A fitted model's guesses for possibly hypothetical materials (not simulated directly)

At the ML-r2SCAN+rVV10 level, P4/nmm BaHfN2(001) on Fm-3m MnS(100) (remark: this method failed a lab check) shows a separation work of 1.02 J/m².